Approximate values from a learned model for possibly hypothetical materials (not simulated directly).

ML-DFT-r2SCAN run on Ca7 F3 K1 O12 Si3 [P31c, No. 159] finished: electron effective mass = 0.55 m0
ML-DFT-r2SCAN run on Ca1 I1 O6 Y1 [P-31c, No. 163] finished: effective mass of a hole (m*_h) = 6.4 m0
ML-r²SCAN+rVV10 with HSE06 band edges run on monolayer Bi2Te3 on Zn(0001) (remark: this method failed a lab check) finished: electron barrier height = -0.67 eV
ML-r²SCAN+rVV10 run on Cs1 Li2 [P63/mmc, No. 194] finished: ΔE_f = 0.08 eV per atom
ML-r²SCAN with HSE06 band edges run on Ba1 O3 Sn2 [C2/c, No. 15], substitutional lanthanum impurity at the barium site (La_Ba) (remark: further charges may be stable) finished: trap level E_t − E_v (+1/0) = 1.57 eV
ML-DFT-r2SCAN run on Mn2 O6 Zr1 [C2/m, No. 12] finished: isotopically pure average lattice thermal conductivity at 300 K (r2SCAN, BTE) = 19.0 W/mK
ML-DFT-r2SCAN run on Pt1 Ru1 Ti2 [Cmcm, No. 63], (010)-oriented surface finished: vacuum work function = 4.51 eV
ML-DFT-r2SCAN run on 68SnO2·32MgO glass (remark: a learned potential made the glass) finished: dielectric constant κ (static) = 13.6
ML-DFT-r2SCAN run on Mo55Zn45 glass (remark: a learned potential made the glass; the modulus is about 15% above a fully relaxed glass's) finished: modulus of elasticity = 137 GPa
an ML model of a learned potential run on 38Al2O3·27.3La2O3·34.7SiO2 glass finished: specific mass = 4.11 g cm⁻³
ML-r²SCAN and r²SCAN+rVV10 run on Au1 Cl3 Cs1 [I4/mmm, No. 139] finished: high-frequency dielectric constant ε_∞ = 9.4
ML-r²SCAN+rVV10 with HSE06 band edges run on ordered AlSb0.5As0.5 [I-42d, No. 122], substitutional nitrogen impurity at the arsenic site (N_As), growth conditions most conducive to defect formation (remark: further charges may be stable) finished: formation energy ΔE_f with the Fermi level at the center of the bandgap = 2.12 eV